ML-r2SCAN gives ScFeZn (Pnma) a free-carrier plasma frequency of 2.7 eV.
ML-DD-RSH-CAM predicts that Sb on P's site in Sr2GaGeP (P21/m) (remark: further charges may be stable) has an E(0/−) - E$_{VBM}$ of 0.6 eV.